## CuMgPd (P-6m2)
ML-r2SCAN results
electrical resistivity at 300 K: 4.1 uOhm cm

## intermetallic TbHf2Co9 (R-3m, No. 166)
ML-r2SCAN results
electrical resistivity at 300 K: 64 uOhm cm